Rough figures, taken from calculations and perturbed at random

## diamond cubic Si in Fd-3m, first-neighbour pair formed by one Sb atom in place of a host Si atom and the Zn_Si substitutional defect
approximate HSE06 results
pair binding energy for a Fermi level at the conduction band's bottom: 1.06 eV

## θ-Al2O3, complex of magnesium on the aluminum site and a H_i interstitial
approximate HSE06 results
E_B (neutral): 5.63 eV

## wurtzite AlN, nearest-neighbor pair of the nitrogen vacancy and a Ge_Al substitution
approximate HSE06 results
binding energy of the pair in charge state +1: 1.18 eV

## SiGe, ordered as zinc blende (the real alloy is random), Sn on Ge's site next to a vacancy of Ge
approximate HSE06 results
remark: Sn_Ge–v_Ge(-2) can rearrange into a lower defect; Sn_Ge(0) can rearrange into a lower defect; v_Ge(-2) can rearrange into a lower defect
fixed-charge binding energy (q = -2): 0.15 eV